Values estimated by a neural network (not calculations)

With ML-r2SCAN+rVV10, we obtain for amorphous Al60Zn32B8 oxide (remark: a learned potential made the glass) a formation energy of -2.70 eV/atom.
Calculations on N-B-H-Y glass (29 at.% B, 17 at.% H and 17 at.% Y, balance N, 2.616 g/cm3) with ML-r2SCAN+rVV10 (remark: a learned potential made the glass) yield a formation energy of -1.09 eV/atom.
Calculations on Al19.9Zr16.2Si4.5O35.6N23.8 glass with ML-r2SCAN+rVV10 (remark: a learned potential made the glass) yield a formation energy of -2.54 eV/atom.
With ML-r2SCAN+rVV10, we obtain for tantalum hafnium barium lithium oxide glass (Ta0.53Hf0.25Ba0.14Li0.08O2.005) (remark: a learned potential made the glass) a formation energy of -3.26 eV/atom.
With ML-r2SCAN, we obtain for glassy Co-B-Fe-Si (16 at.% B, 14 at.% Fe and 9 at.% Si, balance Co) (remark: a learned potential made the glass) a formation energy of -0.04 eV/atom.
Calculations on Si-Au-N-O glass (13 at.% Au, 7 at.% N and 4 at.% O, balance Si, 2.078 g/cm3) with ML-r2SCAN+rVV10 (remark: a learned potential made the glass) yield a formation energy of -0.06 eV/atom.
Calculations on amorphous Li87Y13 oxide with ML-r2SCAN+rVV10 (remark: a learned potential made the glass) yield a formation energy of -2.45 eV/atom.
With ML-r2SCAN+rVV10, we obtain for Al-H-N-B glass (36 at.% H, 13 at.% N and 10 at.% B, balance Al, 2.413 g/cm3) (remark: a learned potential made the glass) a formation energy of -0.36 eV/atom.
With ML-r2SCAN+rVV10, we obtain for Si31.9Ca6.5O43.7N17.8 glass (remark: a learned potential made the glass) a formation energy of -2.43 eV/atom.
Calculations on Sr28.7Si8.4Hf7.1O48.6N7.3 glass with ML-r2SCAN+rVV10 (remark: a learned potential made the glass) yield a formation energy of -3.03 eV/atom.
With ML-r2SCAN, we obtain for amorphous N67Ni20La13 (remark: a learned potential made the glass) a formation energy of -0.49 eV/atom.
Calculations on Se-Sn-Ge glass (20 at.% Sn and 16 at.% Ge, balance Se) with ML-r2SCAN+rVV10 (remark: a learned potential made the glass) yield a formation energy of -0.24 eV/atom.
Calculations on amorphous N88Nb12 oxide with ML-r2SCAN+rVV10 (remark: a learned potential made the glass) yield a formation energy of -1.25 eV/atom.
With ML-r2SCAN+rVV10, we obtain for zinc indium silicon oxide glass (Zn0.54In0.25Si0.21O1.335) (remark: a learned potential made the glass) a formation energy of -1.99 eV/atom.
With ML-r2SCAN, we obtain for glassy Co-Si-W-P (17 at.% Si, 9 at.% W and 4 at.% P, balance Co) (remark: a learned potential made the glass) a formation energy of -0.03 eV/atom.
With ML-r2SCAN+rVV10, we obtain for amorphous Si14Te67S19 (remark: a learned potential made the glass) a formation energy of -0.09 eV/atom.
Calculations on Se-Ag-Si-Te glass (21 at.% Ag, 13 at.% Si and 8 at.% Te, balance Se) with ML-r2SCAN+rVV10 (remark: a learned potential made the glass) yield a formation energy of -0.16 eV/atom.
Calculations on hafnium magnesium tantalum oxide glass (Hf0.63Mg0.3Ta0.07O1.735) with ML-r2SCAN+rVV10 (remark: a learned potential made the glass) yield a formation energy of -3.50 eV/atom.
Calculations on B-Y glass (47 at.% Y, balance B, 2.404 g/cm3) with ML-r2SCAN+rVV10 (remark: a learned potential made the glass) yield a formation energy of -0.13 eV/atom.
Calculations on silicon tantalum gallium oxide glass (Si0.54Ta0.34Ga0.12O2.11) with ML-r2SCAN+rVV10 (remark: a learned potential made the glass) yield a formation energy of -2.87 eV/atom.
Calculations on hafnium zirconium lanthanum oxide glass (Hf0.37Zr0.36La0.27O1.865) with ML-r2SCAN+rVV10 (remark: a learned potential made the glass) yield a formation energy of -3.75 eV/atom.
Calculations on B-Si-W glass (40 at.% Si and 11 at.% W, balance B) with ML-r2SCAN (remark: a learned potential made the glass) yield a formation energy of 0.24 eV/atom.
Calculations on amorphous Si60Hf40 oxynitride with 29% N with ML-r2SCAN+rVV10 (remark: a learned potential made the glass) yield a formation energy of -2.62 eV/atom.
With ML-r2SCAN+rVV10, we obtain for (Y0.81Al0.12Bi0.07)2O3 glass (remark: a learned potential made the glass) a formation energy of -3.60 eV/atom.
With ML-r2SCAN+rVV10, we obtain for Se-P-Sb-Te glass (23 at.% P, 14 at.% Sb and 7 at.% Te, balance Se) (remark: a learned potential made the glass) a formation energy of -0.06 eV/atom.
Calculations on amorphous As25B22Se43S10 with ML-r2SCAN+rVV10 (remark: a learned potential made the glass) yield a formation energy of -0.22 eV/atom.
With ML-r2SCAN+rVV10, we obtain for bismuth zirconium oxide glass (Bi0.62Zr0.38O1.69) (remark: a learned potential made the glass) a formation energy of -2.29 eV/atom.
With ML-r2SCAN+rVV10, we obtain for amorphous B66C13S15O6 at 2.024 g/cm³ (remark: a learned potential made the glass) a formation energy of -0.03 eV/atom.
Calculations on amorphous B49N27Si18C6 at 2.551 g/cm³ with ML-r2SCAN+rVV10 (remark: a learned potential made the glass) yield a formation energy of -0.32 eV/atom.
Calculations on zinc germanium tungsten oxide glass (Zn0.75Ge0.16W0.09O1.34) with ML-r2SCAN+rVV10 (remark: a learned potential made the glass) yield a formation energy of -1.72 eV/atom.
Calculations on amorphous Ge20Te52Se28 with ML-r2SCAN+rVV10 (remark: a learned potential made the glass) yield a formation energy of -0.02 eV/atom.
With ML-r2SCAN+rVV10, we obtain for S-H glass (41 at.% H, balance S, 1.776 g/cm3) (remark: a learned potential made the glass) a formation energy of -0.01 eV/atom.